# Machine-learning estimates for materials that may not exist

We ran ML-r²SCAN+U on AlSc2VO6 (space group P1) (remark: without LO-TO splitting) and found that its highest optical phonon frequency at Γ is 697 cm^-1.
When the amorphous ZrO2–MnGe interface, with 7 interfacial O atoms per nm² is calculated with ML-DFT-r2SCAN (remark: a learned potential made the glass), the unrelaxed interfacial separation energy per unit area is 2.54 J/m^2.
When amorphous Ta61Hf39 oxide is calculated with ML-DFT-r2SCAN (remark: a learned potential made the glass), the dielectric constant κ (static) is 18.3.
We ran ML-r²SCAN on a learned potential's paths on interstitial Cr (Cr_i) diffusion in CrPt3Si2 (space group P-62m) (path: the easiest) and found that its migration barrier is 0.96 eV.